{"compound": "cubic PtMn₃Ta₆N₉", "space_group": "Pm3̄m", "system": "one manganese and one platinum atom with their lattice sites swapped, charge: 0", "method": "ML-r2SCAN", "close anti-site pair energy [eV]": 0.84}
{"compound": "(101̄0) hexagonal Be₁₇Mn₂ surface", "space_group": "P6̄m2", "method": "ML-r2SCAN", "E_surf [J/m^2]": 2.25}